Machine-learning estimates for real and hypothetical materials (not first-principles results)

Compound  Space group  Case  Method  Remark  (-/0) CTL above the VBM [eV]
stannite-type SnCdCu2Te4  -  N-for-Te substitution (N_{Te})  ML-HSE  further charges may be stable  0.03
tetragonal AuAlS2 (gold aluminum sulfide)  I-42d  missing S atom (v_{S})  ML-r²SCAN with HSE06 band edges  further charges may be stable  1.66
monoclinic As2PN5  C2/c  missing N atom (v_{N})  ML-DD-RSH-CAM  further charges may be stable  2.84
tetragonal Ho3GaO6 (holmium gallium oxide)  I4/m  N-for-O substitution (N_{O})  ML-r²SCAN with HSE06 band edges  further charges may be stable; 4f levels left out  2.09
tetragonal double perovskite GaSr2SbO6  -  N-for-Sb substitution (N_{Sb})  ML-r²SCAN with HSE06 band edges  further charges may be stable  2.31
orthorhombic MgAg2SiS4  Pmn2_1  Mg-on-Ag antisite defect (Mg_{Ag})  ML-r²SCAN with HSE06 band edges  further charges may be stable  2.83
orthorhombic LaMg2NbN4 (lanthanum magnesium niobium nitride)  Pmn2_1  Ti-for-Nb substitution (Ti_{Nb})  ML-r²SCAN with HSE06 band edges  further charges may be stable  0.68
Mg2HfO4  C2/m  F on O's site  ML-r²SCAN with HSE06 band edges  further charges may be stable  5.47